ML-r²SCAN predicts that CaGaSiRu3 [R-3m] has a reflectance (550 nm) of 57.8 %.
ML-r²SCAN gives Ba4SrAl5P [P-6m2] a reflectance (550 nm) of 48.1 %.
ML-r²SCAN predicts that Ni3Al [P2/m] has a reflectance (550 nm) of 63.3 %.
ML-r²SCAN predicts that Mg4Al3 [I4/mmm] has a reflectance (550 nm) of 87.7 %.